Machine-learning estimates (not simulated directly).

Within ML-r2SCAN with HSE06 band edges, Cl on S's site in Cu3VS4 (P-43m) (in the growth that favours it most) (remark: further charges may be stable) is found to have a formation energy with the Fermi level at midgap of 1.1 eV.